Estimates, from a fitted model

# ML-estimated electrical resistivity [μΩ cm]; ML-estimated volume per atom [Å³]
Pd2HfSm: 63, 20
Ni2CeO2C: 103, 12.2
tetragonal Mn4MoPB2 (I4/mcm, #140): 118, 10.4
Zr0.2Ti0.8C0.98: 36.7, 11.1
RhYbCa2: 25.1, 29
PtCrO2: 6.7, 11.1
Nb0.9W0.1: 20.4, 17.8
EuFe2As1.2Sb0.8: 392, 19.7
V6HgTe2: 137, 16.6
orthorhombic PdMg4Y (Cmmm, #65): 27.4, 22
Tc2Tm: 65, 17.9
LuOs2.85Al0.15B2: 169, 13.2
Pd4In9Eu11: 74, 29
GdNi2BC2: 61, 11.2
Re2La: 100, 20
AuCoGa2: 68, 14.6
GaCe: 170, 26
tetragonal As2NiLa (P4/nmm, #129): 190, 20
Cu0.0475Mn0.0025PdTe2: 49.9, 24
Eu2Zn3As7Pt9: 72, 17.7
In3Se4: 187, 26
NaS8Mo6: 388, 18.4
Rb0.05K0.95Co2Se2: 254, 21
BaSi2Ir2: 50, 20
Re0.45Cr2.55B4: 62, 8.4
La0.31Lu0.69As: 115, 25
CoSmC2: 110, 12.7
CuTl6: 32.9, 26
AuAl3Zr: 31.5, 17.6
La0.9Ce0.1Si2: 42.7, 21
La3Ge5OsPt6: 87, 18.7
Pd2Ti4O: 287, 14.1